Approximate values: calculated results with some random noise added.

In approximate r2SCAN+rVV10 with HSE06 band edges, the ΔEc (AlAs relative to CdCl2) associated with aluminum arsenide (111)A deposited on cadmium chloride (0001) is about 1.79 eV.
The value we adopt for the approximate r2SCAN+rVV10 with HSE06 band edges ΔEc (Ca2Sn relative to InF3) of Pnma Ca2Sn(001) on R-3c InF3(10-14) is 0.59 eV.
In approximate r2SCAN+rVV10 with HSE06 band edges, the ΔEc (HfZrO4 relative to LiNbO3) associated with triclinic HZO(110) [baddeleyite (110)] deposited on lithium niobate (11-20) is about 0.62 eV.
Next is R-3 CrBr3(0001) on P42/mnm MgSb2O6(001), where approximate r2SCAN+rVV10 with HSE06 band edges puts the ΔEc (CrBr3 relative to MgSb2O6) at about 0.2 eV.
Note on Ca3SnO(110) deposited on selenium(10-10): ΔEc (Ca3SnO relative to Se) with approximate r2SCAN+rVV10 with HSE06 band edges is about -1.2 eV.
